Machine-learning estimates, not calculations

scandium chloride (0001) on a titanium dioxide (101) (P42/mnm) substrate; ML-r2SCAN+rVV10; work of separation: 0.2 J/m²
YMg(110) on a zirconium digermanide (010) substrate; ML-r2SCAN+rVV10; work of separation: 2.9 J/m²
indium(110) on a SrPd2(111) substrate; ML-r2SCAN+rVV10; work of separation: 2.1 J/m²
holmium monosulfide (100) on a BST50(110) [perovskite (100)] substrate; ML-r2SCAN+rVV10 (remark: this method failed a lab check: work of separation); work of separation: 2.6 J/m²
I4/mcm Co2B(110) on Pnma TiSi(001); ML-r2SCAN+rVV10; work of separation: 3.8 J/m²
NaInSe2(01-12) on a Li2CeP2(0001) substrate; ML-r2SCAN+rVV10; work of separation: 0.4 J/m²
Sr2ZnN2(001) on a sodium bifluoride (11-20) substrate; ML-r2SCAN+rVV10; work of separation: 0.5 J/m²
NbAu2(11-20) on a lanthanum gallate (100) substrate; ML-r2SCAN+rVV10 (remark: this method failed a lab check: work of separation); work of separation: 1.5 J/m²
MgAl2Se4(0001) on a strontium indate (100) substrate; ML-r2SCAN+rVV10; work of separation: 0.3 J/m²
Fd-3m YRh2(110) on P63/mmc Ti(0001); ML-r2SCAN+rVV10; work of separation: 5 J/m²
Zr9S2(101) on a Pd2B(101) substrate; ML-r2SCAN+rVV10; work of separation: 3.7 J/m²
ThIr5(0001) on a Ba3Nb2O8(0001) substrate; ML-r2SCAN+rVV10 (remark: this method failed a lab check: work of separation); work of separation: 0.7 J/m²
Fm-3m ScSb(100) on P-4m2 AlInAs2(001) [zincblende (100)]; ML-r2SCAN+rVV10 (remark: this method failed a lab check: work of separation); work of separation: 1.2 J/m²
Ti2GaC(0001) on a MgPd(111) substrate; ML-r2SCAN+rVV10; work of separation: 3.6 J/m²
molybdenum phosphide (10-11) on a hexagonal yttrium disilicide (10-10) substrate; ML-r2SCAN+rVV10; work of separation: 2.7 J/m²
Pnma CoB(001) on P63/mcm Sc5Si3(0001); ML-r2SCAN+rVV10; work of separation: 3.7 J/m²
BaNb7O9(001) on an yttrium antimonide (100) substrate; ML-r2SCAN+rVV10; work of separation: 1.5 J/m²
titanium disilicide (010) (Fddd) on a titanium(10-10) substrate; ML-r2SCAN+rVV10; work of separation: 4.3 J/m²
ytterbium(111) on a titanium diantimonide (101) substrate; ML-r2SCAN+rVV10; work of separation: 1.8 J/m²
zirconium disulfide (0001) on an aluminum fluoride (0001) substrate; ML-r2SCAN+rVV10; work of separation: 0.1 J/m²
interface between strontium(111) and Si-terminated cobalt monosilicide (111) (FeSi structure); ML-r2SCAN+rVV10 (remark: this method has passed no lab check, and failed one on pairs that react); work of separation: 2.5 J/m²
yttrium pyrogermanate (001) on a KLaTe2(10-14) substrate; ML-r2SCAN+rVV10; work of separation: 0.9 J/m²
niobium(110) on a LiGa(110) substrate; ML-r2SCAN+rVV10; work of separation: 2.6 J/m²
rubidium hexachloroplatinate (100) on a cubic germanium telluride (110) substrate; ML-r2SCAN+rVV10; work of separation: 0.2 J/m²